Estimates, from a fitted model

Columns: ML-estimated bandgap [electron-volts]; ML-estimated highest zone-centre phonon frequency [cm⁻¹]; ML-estimated Debye θ [K]; ML-estimated incompressibility [GPa]
RbLa2Ag3Se5 (Cmcm, no. 63): 1.9, 194, 193, 41.3
KZn4In5Te12: 1.5, 209, 165, 25.5
Ga1.1Cu0.95Se2.05: 1.6, 253, 263, 67
Ba3InSb3: 0.57, 164, 173, 30.1
K2La2Sb2S8.28Te0.72: 2.0, 364, 217, 28.5
SrMnCrYO6: 1.3, 738, 512, 159
SnSe0.88I0.12: 0.9, 174, 187, 32.6
Mg2Ge0.7Si0.3: 0.71, 278, 498, 54
Ce0.98Nd0.02O2: 3.2, 484, 453, 207
Al0.95Ga0.05CuSeO: 2.3, 694, 300, 87
Fe4H6S4O15: 3.5, 2306, 403, 44.9
LiMn2InO6 (Pnma, no. 62): 1.6, 708, 535, 170
KLi2SbS4: 2.8, 442, 243, 23.6
Ni0.481Bi1.5084Fe1.0056O4: 2.2, 665, 294, 88
K2NbAgSe4: 2.2, 308, 150, 17.9
LiEr3(IO2)2: 4.7, 616, 238, 56
Ag2.8Tl0.2AsS3: 2.0, 371, 140, 29.3
N0.23Ge0.77: 0.9, 548, 335, 72
La0.34Y0.66H3: 2.3, 1578, 466, 75
Sn4H26Cl12O15: 4.9, 3033, 242, 15.3
Sr5Hf0.2Si1.8N6: 2.6, 946, 362, 87
CsMg0.14W1.86O6: 3.3, 1011, 289, 79
Tl4NiPbI8: 1.8, 159, 97.1, 14.8
Rb2TiAg2O4 (P4_2/mcm, no. 132): 2.9, 721, 215, 42.2
ZnAu2S4 (Fd-3m): 1.3, 377, 213, 67
AlBiS2Te: 1.1, 440, 194, 33.5
CdBiBr0.75Cl0.25O2: 2.8, 542, 199, 48.1
Ca0.02Co0.98O: 2.9, 396, 501, 171
HfS1.05Se0.95: 1.5, 308, 210, 37.5
GeS0.52Se0.48 (Pnma, no. 62): 1.4, 297, 241, 38.9
Ti0.15Si0.85F4: 6.5, 949, 312, 13.3
Te10SnP6: 0.76, 316, 184, 31.9